Ti2TaSb (Fm-3m)
functional: ML-DFT (r2SCAN)
reflectance at 550 nm: 51.4 %

Zr$_3$PdO$_6$ (zirconium palladium oxide) (R$\bar{3}$, No. 148)
functional: ML-DFT (r2SCAN)
elastic stiffness constant C$_{13}$: 131 GPa

HfScNi$_3$Pt$_4$C$_3$ (C2/c, No. 15)
functional: ML-DFT (r2SCAN)
worst-axis ρ$_{0λ}$: 31.3 ×10⁻¹⁶ Ω m²

LaScIn$_2$Pd$_7$ intermetallic (P$\bar{4}$m2, No. 115)
functional: ML-DFT (r2SCAN)
average interband dielectric loss factor ε″ over the 800–2500 nm band: 35.4